Properties predicted by machine learning for possibly hypothetical materials

ML-HSE06 run on Br2F10Mn in P2_1/c, No. 14 finished: ε_∞ = 2.46
ML-HSE06 run on CsF10Y3 in Fm-3m, No. 225 finished: ε_∞ = 2.32
ML-r2SCAN run on O16RaTa6 in Amm2, No. 38 finished: r2SCAN high-frequency relative permittivity = 5.05
ML-HSE06 run on silicon sesquitelluride in P1, No. 1 finished: ε_∞ = 6.31